# Estimates from a network trained on simulations for known or invented materials

Task: estimate the ML-r²SCAN+rVV10 shifted to the HSE06 gap result for SrMnGa4Se8 (P-4).
Answer: long-wavelength refractive-index anisotropy 0.059

Q: What does ML-r²SCAN+rVV10 shifted to the HSE06 gap give for Sr3GeO4 (Pmm2)?
A: The long-wavelength refractive-index anisotropy is 0.145.

Task: estimate the ML-r²SCAN shifted to the HSE06 gap result for Rb3SeF8 (I-42m).
Answer: long-wavelength refractive-index anisotropy 0.110

Task: estimate the ML-r²SCAN+rVV10 shifted to the HSE06 gap result for Cs2SrBe2F8 (C2).
Answer: long-wavelength refractive-index anisotropy 0.0054

Q: What does ML-r²SCAN+U shifted to the HSE06 gap give for Ce2PuNpCr4O12 (Pm)?
A: The long-wavelength refractive-index anisotropy is 0.057.

Q: What does ML-r²SCAN+U shifted to the HSE06 gap give for Na2BaCuV2O8 (C2/c)?
A: The long-wavelength refractive-index anisotropy is 0.048.

Task: estimate the ML-r²SCAN shifted to the HSE06 gap result for Ca4TeS3 (P4/mmm).
Answer: long-wavelength refractive-index anisotropy 0.0073

Q: What does ML-r²SCAN+rVV10 shifted to the HSE06 gap give for FrK4H5 (C2/m)?
A: The long-wavelength refractive-index anisotropy is 0.0065.

Q: What does ML-r²SCAN+U shifted to the HSE06 gap give for Ba4Lu2TeWO12 (P2/c)?
A: The long-wavelength refractive-index anisotropy is 0.0174.

Task: estimate the ML-r²SCAN shifted to the HSE06 gap result for Cs3K3CrIrRh4Se12 (C2/c).
Answer: long-wavelength refractive-index anisotropy 0.50

Q: What does ML-r²SCAN+U shifted to the HSE06 gap give for Sr5La3Pt4U4O24 (P1)?
A: The long-wavelength refractive-index anisotropy is 0.098.

Q: What does ML-r²SCAN+rVV10 shifted to the HSE06 gap give for C4H6HgN8 (I41/a)?
A: The long-wavelength refractive-index anisotropy is 0.036.